Every entry in this file is a machine-learned estimate of what the listed functional would return, not a calculated or measured result. Some random noise has been added.

The estimated DFT-r2SCAN value of the segregation energy (energy change on moving the dopant from inside the semiconductor to its most stable interface site) for indium on the Ge sublattice at the plane of contact between dihafnium silicide and germanium(100) (remark: an idealized interface) is -0.8 eV.
With exchange and correlation described by estimated r²SCAN+rVV10, the work of separation (relaxed separated slabs minus the joined interface, per unit area, with the impurity on its preferred side) for the lead(001)/tungsten dioxide (111) (tugarinovite structure) boundary decorated with 7.3 atoms of magnesium per square nanometre (remark: this method has passed no lab check, and failed one on pairs that react) is 1.2 J/m2.
Evaluating the interface segregation energy (lowest-energy interface site minus semiconductor bulk site) for the YPt2 (relaxed from COD 2310882)/silicon(110) interface with selenium occupying one Si site (remark: an idealized interface) with estimated DFT-r2SCAN gives about -2.6 eV.
If estimated DFT-r2SCAN is used for a substitutional magnesium atom placed at the niobium digermanide-on-germanium(110) interface (remark: an idealized interface), the resulting interface segregation energy is -1.9 eV.
In the case of gold(111) on titanium nitride (001) (rock salt structure) with a sheet density of 1.1e15 fluorine atoms per cm² between them (remark: this method has passed no lab check, and failed one on pairs that react), the film-substrate work of separation (including relaxation, with the impurity remaining on the surface where it is more stable) from estimated r²SCAN+rVV10 is 0.84 J/m2.
Checked the estimated DFT-HSE06 pair binding energy for neutral pair from neutral constituents (isolated defects minus complex) for interstitial Zr adjacent to interstitial Mo (Zrᵢ–Moᵢ) in anatase TiO₂ and got -0.1 eV.
This section concerns the gold interstitial sitting between the amorphous Si0.7Ge0.3O2 film and the silicon(100) surface (remark: an idealized interface; a learned potential made the glass), whose minimum segregation energy (interface minus semiconductor interior, at the most favourable site) in estimated DFT-r2SCAN is about -2.6 eV.
Estimated DFT-HSE06 binding energy (positive if they attract) (between neutral defects) for the Sc_Ga–Hfᵢ pair in InGaZnO₄ (IGZO) (P2/m, chemically ordered alloy): 0.7 eV.
At the estimated DFT-HSE06 level, the interstitial-to-cluster binding energy for diamond-cubic Ge (Fd-3m) containing interstitial iron attached to the vacancy-dopant cluster Ga2V (remark: all defects neutral) is about 3.0 eV.
Based on estimated r²SCAN+rVV10, the work of separation (relaxed, with the impurity staying on whichever surface gives the lower energy) for the nickel(111)/tantalum nitride (001) (rock salt structure) boundary decorated with oxygen at 9.4 atoms per nm² (remark: this method has passed no lab check, and failed one on pairs that react) is estimated at 1.65 J/m2.
The segregation energy (minimum dopant energy over interface sites minus its energy within the semiconductor) that estimated DFT-r2SCAN assigns to boron substituting for Ge at the germanium(100) face beneath a layer of zirconium monogermanide (FeB type) (remark: an idealized interface) is -0.5 eV.
In the case of a lithium–gold defect pair (Liᵢ–Auᵢ) in zinc-blende Si₀.₅Ge₀.₅ (F4̄3m, No. 216, atomically ordered alloy), the E_b (energy cost of separating the pair) for neutral defects from estimated DFT-HSE06 is 0.68 eV.
